Surrogate-model predictions for possibly hypothetical materials (not first-principles results):

- CsLaTl2VF9 [Cm]: ML-r2SCAN meta-GGA effective mass of holes 36 m_e